Q: What does ML-DFT (r2SCAN) give for tetragonal La$_2$Y$_4$In$_{24}$Ru$_3$(104) surface (P4/mmm)?
A: The work function is 4.0 eV.